formula	space group	case	functional	formation enthalpy [eV]
ErHP4O12	P21/c	neutral O vacancy, O-rich	ML-r²SCAN	3.72
HfCu2In	Fm-3m	neutral V_In center, indium-rich environment	ML-PBEsol	1.82